Estimated by a model fitted to DFT

[ML-estimated HSE06] zirconium(IV) silicate [I4_1/amd], Mg-Mg pair (Mg_{Si}–Mg_{Si}) (remark: shallow levels aren't counted): transition level ε(2−/0) measured down from the CBM = 4.46 eV
[ML-predicted HSE06] m-zirconium(IV) oxide, F-In pair (F_{O}–In_{Zr}) (remark: shallow levels aren't counted): transition level ε(2−/0) measured down from the CBM = 0.2 eV
[ML-predicted HSE06] HfO2 [Pca21], Lu on Hf's site next to interstitial Li (remark: shallow levels aren't counted): transition level ε(2−/0) measured down from the CBM = 0.47 eV
[ML-HSE06] theta-aluminum(III) oxide, Si-Ti pair (Si_{Al}–Ti_{Al}) (remark: shallow levels aren't counted): transition level ε(1−/0) measured down from the CBM = 0.1 eV
[ML-HSE06] cubic Y2O3 [Ia-3], C on O's site next to a vacancy of O (remark: shallow levels aren't counted): transition level ε(2−/1−) measured down from the CBM = 0.65 eV
[ML-estimated HSE06] disilicon dinitride oxide [Cmc2_1], Cl-Ga pair (Cl_{N}–Ga_{N}) (remark: shallow levels aren't counted): transition level ε(0/1+) measured down from the CBM = 3.12 eV
[estimated HSE06] cubic Sc2O3 [Ia-3], B on Sc's site next to N on O's site (remark: shallow levels aren't counted): transition level ε(1+/2+) measured down from the CBM = 3.44 eV
[ML-estimated HSE06] β-Ga2O3 [C2/m], Lu on Ga's site next to Ti on Ga's site (remark: shallow levels aren't counted): transition level ε(0/1+) measured down from the CBM = 0.59 eV
[estimated HSE06] 2H-MoS2 [P63/mmc], Br on S's site next to Ge on Mo's site (remark: shallow levels aren't counted): transition level ε(1−/0) measured down from the CBM = 1.16 eV
[ML-HSE06] diamond cubic elemental silicon, Br-Pt pair (Br_{Si}–Pt_{Si}) (remark: shallow levels aren't counted): transition level ε(1+/2+) measured down from the CBM = 0.64 eV
[surrogate HSE06] rutile SnO2 [P42/mnm], Ga on O's site next to interstitial Be (remark: shallow levels aren't counted): transition level ε(2+/3+) measured down from the CBM = 1.47 eV
[ML-predicted HSE06] A-type lanthanum sesquioxide, C-La pair (C_{La}–La_{i}) (remark: shallow levels aren't counted): transition level ε(0/2+) measured down from the CBM = 1.79 eV
[ML-estimated HSE06] CaF2 [Fm-3m], Re on Ca's site next to Zr on Ca's site (remark: shallow levels aren't counted): transition level ε(3−/2−) measured down from the CBM = 0.12 eV
[ML-HSE06] zircon-type hafnium(IV) silicate, Lu-Si pair (Lu_{Hf}–Si_{Hf}) (remark: shallow levels aren't counted): transition level ε(2−/1−) measured down from the CBM = 1.81 eV
[ML-predicted HSE06] red copper oxide [Pn-3m], S-C pair (S_{O}–C_{i}) (remark: shallow levels aren't counted): transition level ε(1−/0) measured down from the CBM = 0.57 eV